A fitted model's guesses for known or invented materials (not simulated directly)

ML-r2SCAN+rVV10 predicts that amorphous Sb23Si55S22 (remark: a learned potential made the glass) has a mass density (ρ) of 3.5 g/cm³.
ML-r2SCAN meta-GGA predicts that amorphous La46Si42Ni7B5 oxynitride with 28% N (remark: a learned potential made the glass) has a low-frequency dielectric constant of 17.
ML-r2SCAN meta-GGA predicts that amorphous SiO2/HfO2 with an oxide layer of 50% Mg and 50% Pa, at 3.6×10¹⁴ cations/cm² (remark: a learned potential made the glass; this method failed a lab check; the HfO2 is largely crystalline) has a ΔV<sub>T</sub> of -0.19 V.
ML-r2SCAN meta-GGA gives monoclinic In<sub>4</sub>GeSe<sub>4</sub> [Pm] (remark: without LO-TO splitting) a top zone-centre optical mode of 244 cm^-1.